Machine-learning estimates, not calculations

alpha-Al2O3 [R-3c], one Cr atom in an interstitial position immediately neighbouring the Ga-on-Al substitution
functional: ML-predicted HSE06
pair binding energy (Ga_Al(0) + Cr_i(+2) → Ga_Al–Cr_i(+2)): 0.13 eV

α-quartz SiO2, extra, interstitial Be atom beside a Mg atom occupying a Si site
functional: surrogate HSE06
complex binding energy for total charge -2: 0.89 eV

anatase TiO2, diffusing F interstitials in charge state -1
functional: ML-r2SCAN
migration enthalpy: 0.6 eV

zinc-blende CdTe [F-43m], Sr on the Cd sublattice adjacent to a single In atom replacing Cd
functional: ML-predicted HSE06
binding energy (positive if they attract) (In_Cd(+1) + Sr_Cd(0) → In_Cd–Sr_Cd(+1)): 0.03 eV

ZnTe, Ti_Zn + V_Zn complex in the -2 charge state, zinc-blende
functional: ML-estimated HSE06
energy barrier for diffusion (excluding formation): 1.45 eV

wurtzite ZnO, complex of Cd on the Zn site and a Cu atom occupying a Zn site
functional: estimated HSE06
remark: shallow levels aren't counted
ε(+1/0) − E_V: 0.37 eV

wurtzite AlN [P63mc], tungsten substituting for aluminum beside hafnium substituting for aluminum
functional: ML-HSE06
remark: shallow levels aren't counted
+2/+1 level relative to the VBM: 3.24 eV

rutile GeO2, Ca(i) in the +2 charge state
functional: surrogate r2SCAN
migration enthalpy: 0.45 eV

HfO2 [Pca21], beryllium atom occupying a hafnium site next to a carbon atom occupying an oxygen site
functional: surrogate HSE06
binding energy (positive if they attract) (Be_Hf(-2) + C_O(+4) → Be_Hf–C_O(+2)): 4.33 eV

zinc-blende GaSb, Fe-on-Ga substitution immediately neighbouring Be occupying one Ga site
functional: ML-predicted HSE06
binding energy (positive if they attract) (Be_Ga(-1) + Fe_Ga(-1) + h⁺ → Be_Ga–Fe_Ga(-1)): -0.09 eV

4H-SiC, Pd at a site normally held by Si in the first coordination shell of Cu substituting for C
functional: surrogate HSE06
binding energy (positive if they attract) (Cu_C(-2) + Pd_Si(-1) → Cu_C–Pd_Si(-3)): 0.45 eV

zircon-type ZrSiO4, first-neighbour pair formed by La on the Si sublattice and one Fe atom in place of a host Si atom
functional: ML-predicted HSE06
remark: shallow levels aren't counted
ε(-1/-2) above the valence band maximum: 2.16 eV

B1 MgO, Na_Mg-F_i pair
functional: ML-HSE06
remark: shallow levels aren't counted
energy of the +1/0 transition below the conduction band bottom: 6.42 eV

hafnon, HfSiO4, B on Si's site next to Ba on Hf's site
functional: ML-estimated HSE06
remark: shallow levels aren't counted
transition level above valence band (-2/-3): 2.61 eV

bixbyite In2O3, interstitial Cl beside a V_O vacancy
functional: ML-HSE06
neutral complex dissociation energy: 0.61 eV

Co, Si substituting Co and migrating via a Co vacancy, hcp
functional: ML-predicted r2SCAN
migration barrier: 0.8 eV

Au [Fm-3m], Zr migration by the vacancy mechanism, fcc, on Au's site, paired with a vacancy of Au
functional: estimated r2SCAN
kinetic barrier to long-range diffusion: 1.21 eV

bulk 2H-MoS2, Zr on Mo's site next to interstitial Cl
functional: estimated HSE06
binding energy (positive if they attract) (Fermi level at the conduction band's bottom): 0.46 eV

α-SnO, interstitial Cr next to interstitial H
functional: ML-HSE06
binding energy for all-neutral constituents: 0.54 eV

2H-WS2, Na_i interstitial beside a Mo atom occupying a W site
functional: surrogate HSE06
neutral-state association energy: -0.1 eV

wurtzite GaN, single Si atom replacing Ga in the first coordination shell of an extra C atom between lattice sites
functional: surrogate HSE06
charge-conserving binding energy for Si_Ga(+1) + C_i(-1) → Si_Ga–C_i(0): 1.05 eV

InGaZnO4 [P2/m], Re_In substitutional defect and substitutional Mg on the Zn site side by side, an ordered alloy
functional: estimated HSE06
remark: shallow levels aren't counted
+4/+3 level, VBM-referenced: 1.12 eV

ZnS [F-43m], Bi on interstitial sites [+3], zinc-blende
functional: ML-r2SCAN
migration energy: 1.25 eV

zinc-blende BAs, interstitial Si atom carrying total charge +4
functional: ML-r2SCAN
long-range migration barrier: 2.51 eV

rutile SnO2, complex of substitutional Re on the Sn site and substitutional Sc on the Sn site at nearest-neighbour separation
functional: surrogate HSE06
neutral-state association energy: 2.78 eV

BN [F-43m], Ag on B's site next to Zr on B's site
functional: estimated HSE06
binding energy (attraction positive) for Ag_B(0) + Zr_B(+1) → Ag_B–Zr_B(+1): 0.98 eV

β-Si3N4, single Ta atom replacing Si and interstitial O on neighbouring sites
functional: ML-predicted HSE06
remark: shallow levels aren't counted
E(+1/-1) − E_VBM: 1.64 eV

diamond-cubic Ge [Fd-3m], first-neighbour pair formed by Te occupying one Ge site and the Co_i defect
functional: ML-predicted HSE06
pair binding energy (Te_Ge(+2) + Co_i(+1) + e⁻ → Te_Ge–Co_i(+2)): -0.37 eV

Si2N2O [Cmc21], Te occupying one N site and an extra Na atom between lattice sites side by side
functional: estimated HSE06
binding energy with the Fermi level at mid-gap: -0.5 eV

AlAs [F-43m], migration of interstitial O, zinc-blende, charge 0
functional: estimated HSE06
migration energy: 2.24 eV

NiSi, Sn_Si-V_Si pair, orthorhombic
functional: ML-predicted r2SCAN
migration barrier: 1.85 eV

zinc-blende ZnSe [F-43m], substitutional Ti on the Zn sublattice beside substitutional Hf on the Zn sublattice
functional: ML-estimated HSE06
binding energy (positive if they attract) (Hf_Zn(+2) + Ti_Zn(+1) → Hf_Zn–Ti_Zn(+3)): -0.53 eV